Rough figures, taken from calculations and perturbed at random

With approximate HSE06, we obtain for a complex of F substituting for O and a Sc_Hf substitution in m-HfO2 (remark: at or just beyond a band edge in HSE06) a position of the -1/-2 level above the VBM of 6.18 eV.
Calculations on the As_Si-Be_Si pair in 4H-SiC with approximate HSE06 yield a pair binding energy for a Fermi level at the conduction band's bottom of 1.27 eV.